{"formula": "LaThPaO6", "sg": "Imm2", "xc": "ML-r2SCAN", "estimated direct band gap [eV]": 3.60}